Machine-learning estimates, not calculations

1. monoclinic HfO2 (P21/c), Se_O–Mg_Hf: ML-predicted HSE06 binding energy (positive if they attract) (Mg_Hf(0) + Se_O(+6) → Mg_Hf–Se_O(+6)) 3.39 eV
2. 4H-SiC (P63mc), Cr on Si's site next to Sc on C's site: ML-estimated HSE06 binding energy (positive if they attract) (between neutral defects) 1.25 eV
3. SiO2 (P3221), Sb_i migration, α-quartz, q=+5: ML-predicted r2SCAN migration barrier 1.47 eV
4. hexagonal GaN, W_Ga–Ta_Ga: ML-estimated HSE06 binding energy (positive if they attract) (between neutral defects) 0.76 eV
5. diamond cubic Si (Fd-3m), Mg on Si's site next to interstitial Li: ML-predicted HSE06 binding energy (positive if they attract) (Fermi level at mid-gap) 1.12 eV
6. α-Al2O3, Na_i–Na_Al: ML-HSE06 binding energy (positive if they attract) (Na_Al(0) + Na_i(+1) → Na_Al–Na_i(+1)) 0.68 eV